Properties predicted by machine learning for possibly hypothetical materials

zinc diphosphide (P2$_1$/c), neodymium substitutional on zinc by an ML model of the study of a defect (r²SCAN, against HSE06's band edges) (remark: further charges may be stable) -> energy of formation of the defect with the Fermi energy at the gap centre, in the growth limit that favours it 2.5 eV